Estimates from a network trained on simulations for real and hypothetical materials (not first-principles results).

[ML-r2SCAN+rVV10 with HSE06 band edges] CuAu(101) on PbO(001) (litharge structure): electron barrier = 0.88 eV
[ML-r2SCAN+rVV10 with HSE06 band edges] titanium aluminide (101)/ceria(110): electron barrier = 0.54 eV
[ML-r2SCAN+rVV10 with HSE06 band edges] tin(100)/lanthanum oxyorthosilicate (−101): electron barrier = 2.78 eV
[ML-r2SCAN+rVV10 with HSE06 band edges] cobalt(0001)/sodium fluoride (110): electron barrier = 3.36 eV
[ML-r2SCAN+rVV10 with HSE06 band edges] Ag(001) on CaMoO4(112) (scheelite structure): electron barrier = 0.63 eV
[ML-r2SCAN+rVV10 with HSE06 band edges] CuPd(110)/lanthanum oxychloride (001): electron barrier = 1.97 eV
[ML-r2SCAN+rVV10 with HSE06 band edges] hafnium(0001)/strontium fluoride (111): electron barrier = 2.18 eV
[ML-r2SCAN+rVV10 with HSE06 band edges] Bi(0001) on BaWO4(101) (scheelite structure): electron barrier = 3.30 eV
[ML-r2SCAN+rVV10 with HSE06 band edges] Re(0001) on LaPO4(010) (monazite structure): electron barrier = 3.40 eV
[ML-r2SCAN+rVV10 with HSE06 band edges] copper(111)/β-silicon nitride-structured silicon nitride (0001): electron barrier = 3.81 eV
[ML-r2SCAN+rVV10 with HSE06 band edges] molybdenum(110)/ZrO2-terminated barium zirconate (001): electron barrier = 1.10 eV
[ML-r2SCAN+rVV10 with HSE06 band edges] rhenium(0001)/lanthanum gallate (120): electron barrier = 2.26 eV
[ML-r2SCAN+rVV10 with HSE06 band edges] lead(111)/potassium tantalate (110): electron barrier = -0.48 eV
[ML-r2SCAN+rVV10 with HSE06 band edges] Pt3Sn(111) on LaScO3(100) (orthorhombic perovskite structure): electron barrier = 3.02 eV
[ML-r2SCAN+rVV10 with HSE06 band edges] Co(0001) on YTaO4(−111) (M′-fergusonite structure): electron barrier = 1.86 eV
[ML-r2SCAN+rVV10 with HSE06 band edges] thallium(0001)/magnesium fluoride (100): electron barrier = 1.61 eV